SrTiO3(110) (Pm-3m) covered by ThCu2P2(10-11) (P-3m1) was studied in ML-r2SCAN+rVV10 (remark: this method failed a lab check), where its interface separation energy equals 1.01 J m-2.
Within ML-r2SCAN+rVV10, NaBr(110) (Fm-3m) covered by InGaAs2(100) (P-4m2) [zincblende (110)], fit 2 (remark: this method failed a lab check) is found to have an interface separation energy of 0.51 J m-2.
Within ML-r2SCAN+rVV10, Pm-3m ZrIr3(111) on F-43m GaSb(100) (remark: this method failed a lab check) is found to have an interface separation energy of 2.89 J m-2.
Gd2BiO2(103) (I4/mmm) covered by Fe3Al(110) (Fm-3m) was studied in ML-r2SCAN+rVV10 (remark: this method failed a lab check), where its interface separation energy equals 1.80 J m-2.
Ba2BiSbO6(11-20) (R-3) covered by Ra(110) (Im-3m) was studied in ML-r2SCAN+rVV10 (remark: this method failed a lab check), where its interface separation energy equals 1.85 J m-2.
Within ML-r2SCAN+rVV10, SrRuO3(010) (Pnma) covered by PbF4(001) (I4/mmm) (remark: this method failed a lab check) is found to have an interface separation energy of 2.15 J m-2.
R-3m NaScO2(10-14) on Fm-3m MgO(100) was studied in ML-r2SCAN+rVV10 (remark: this method failed a lab check), where its interface separation energy equals 1.00 J m-2.
HfC(100) (Fm-3m) covered by AlAs(100) (F-43m) was studied in ML-r2SCAN+rVV10 (remark: this method failed a lab check), where its interface separation energy equals 1.69 J m-2.
Within ML-r2SCAN+rVV10, BaAg5(0001) (P6/mmm) covered by SrBiO3(011) (P21/c) (remark: this method failed a lab check) is found to have an interface separation energy of 1.75 J m-2.
P3121 GeO2(10-10) on C2/m Al2O3(100) was studied in ML-r2SCAN+rVV10 (remark: this method failed a lab check), where its interface separation energy equals 1.70 J m-2.
Cu3TaSe4(110) (P-43m) covered by SrGa2Te4(010) (Cccm), fit 2 was studied in ML-r2SCAN+rVV10 (remark: this method failed a lab check), where its interface separation energy equals 0.67 J m-2.
Sn(100) (I41/amd) covered by BN(0001) (P63/mmc) was studied in ML-r2SCAN+rVV10 (remark: this method failed a lab check), where its interface separation energy equals 0.37 J m-2.
Within ML-r2SCAN+rVV10, FeAl6(111) (Cmcm) covered by NiGe(001) (Pnma) (remark: this method failed a lab check) is found to have an interface separation energy of 2.52 J m-2.
Fm-3m HfO2(110) on R-3m PtCoO2(01-12) was studied in ML-r2SCAN+rVV10 (remark: this method failed a lab check), where its interface separation energy equals 1.66 J m-2.
Within ML-r2SCAN+rVV10, AuI(001) (P42/ncm) covered by In(101) (I4/mmm) (remark: this method failed a lab check) is found to have an interface separation energy of 0.27 J m-2.
Within ML-r2SCAN+rVV10, Fm-3m KCl(110) on Cmcm NaAlF4(010) (remark: this method failed a lab check) is found to have an interface separation energy of 0.33 J m-2.
Within ML-r2SCAN+rVV10, Fm-3m Al(111) on P63/mmc PtBi(10-10) (remark: this method failed a lab check) is found to have an interface separation energy of 1.58 J m-2.
Within ML-r2SCAN+rVV10, CsCuO(100) (Cmcm) covered by CaF2(111) (Fm-3m) (remark: this method failed a lab check) is found to have an interface separation energy of 0.35 J m-2.
NiSi(001) (Pnma) covered by SrCaGe(101) (Pnma) was studied in ML-r2SCAN+rVV10 (remark: this method failed a lab check), where its interface separation energy equals 2.13 J m-2.
Within ML-r2SCAN+rVV10, CaB2O4(001) (Pbcn) covered by PtIn2(110) (Fm-3m) (remark: this method failed a lab check) is found to have an interface separation energy of 0.41 J m-2.
Pnma La2TiO5(001) on Pm-3m LaZn(100) was studied in ML-r2SCAN+rVV10 (remark: this method failed a lab check), where its interface separation energy equals 1.79 J m-2.
CuRhO2(01-12) (R-3m) covered by Ti3AlC(100) (Pm-3m) was studied in ML-r2SCAN+rVV10 (remark: this method failed a lab check), where its interface separation energy equals 3.83 J m-2.
Within ML-r2SCAN+rVV10, Ibam Ba2ZnBi2(010) on Pnma Sb2Se3(101) (remark: this method failed a lab check) is found to have an interface separation energy of 0.64 J m-2.
Sr3Ti2O7(001) (I4/mmm) covered by NiPS3(001) (C2/m) was studied in ML-r2SCAN+rVV10 (remark: this method failed a lab check), where its interface separation energy equals 0.39 J m-2.
Fm-3m LiF(100) on Pm-3m BaSnO3(110), fit 4 was studied in ML-r2SCAN+rVV10 (remark: this method failed a lab check), where its interface separation energy equals 0.63 J m-2.
Within ML-r2SCAN+rVV10, AlGaN2(100) (Pmc21) [wurtzite (11-20)] covered by IrO2(110) (P42/mnm), fit 2 (remark: this method failed a lab check) is found to have an interface separation energy of 2.19 J m-2.
Within ML-r2SCAN+rVV10, Ga7Te10(01-12) (R32) covered by TaRu(111) (P4/mmm) (remark: this method failed a lab check) is found to have an interface separation energy of 2.62 J m-2.
HfO2(001) (P42/nmc) covered by BaMoO3(111) (Pm-3m) was studied in ML-r2SCAN+rVV10 (remark: this method failed a lab check), where its interface separation energy equals 2.13 J m-2.
V2C(111) (Pbcn) covered by PbSe(100) (Fm-3m), fit 4 was studied in ML-r2SCAN+rVV10 (remark: this method failed a lab check), where its interface separation energy equals 2.47 J m-2.
Within ML-r2SCAN+rVV10, KDyS2(0001) (R-3m) covered by ZrO2(111) (Fm-3m) (remark: this method failed a lab check) is found to have an interface separation energy of 0.21 J m-2.
Ni(111) (Fm-3m) covered by Ti2O(01-11) (P-3m1) was studied in ML-r2SCAN+rVV10 (remark: this method failed a lab check), where its interface separation energy equals 3.91 J m-2.
Within ML-r2SCAN+rVV10, HoTe(100) (Fm-3m) covered by XeIF7(112) (I4/m) (remark: this method failed a lab check) is found to have an interface separation energy of 4.35 J m-2.